Estimates for ideal, clean interfaces

{"compound": "RuAl(110) on a MgCO3(10−14) substrate", "method": "surrogate r2SCAN+rVV10", "remark": "this method failed a lab check: a work of adhesion's change between two substrates", "ideal work of separation [J/m^2]": 0.6}
{"compound": "NdHg(110) [Pm-3m]/BaWO4(001) [I4_1/a] stack", "method": "surrogate r2SCAN+rVV10", "remark": "this method failed a lab check: work of separation", "ideal work of separation [J/m^2]": 0.9}
{"compound": "LaNi2(111) [Fd-3m]/TmNiSb(100) [F-43m] stack", "method": "surrogate r2SCAN+rVV10", "remark": "this method failed a lab check: work of separation", "ideal work of separation [J/m^2]": 2.3}
{"compound": "MoP(10-11) [P-6m2]/Co(100) [Fm-3m] stack", "method": "surrogate r2SCAN+rVV10", "ideal work of separation [J/m^2]": 4}